Crystal  Space group  Case  Functional  Result
CrTi4N5  I4/mmm  -  ML-r2SCAN  shear modulus G 199 GPa
orthorhombic NiCo2B  Pnma  neutral V(Ni), under nickel-rich conditions  ML-r2SCAN  formation energy E_f 1.52 eV
orthorhombic Li2EuSiS4  Ibam  -  ML-HSE06  high-frequency dielectric constant 4.38
orthorhombic HfTi23C12  Pmm2  -  ML-r2SCAN  bulk modulus K 169 GPa